Machine-learning estimates, not calculations

crystal	theory	work per unit area to separate the interface into two free surfaces [J m⁻²]
Ge(100) [Fd-3m] covered by Cu2ZnSnSe4(001) [I-4]	ML-predicted r2SCAN+rVV10	1.33